crystal  space group  functional  ħω of the lowest plasmon [eV]
Sc4GeSe3  R-3m  ML-r2SCAN+rVV10  18.1
EuYGa2Al4  Amm2  ML-DFT (r2SCAN)  14.0
TaNiPd  Pmn2_1  ML-DFT (r2SCAN)  13.2
Ti11Fe2Ni10Ir  Cm  ML-DFT (r2SCAN)  14.4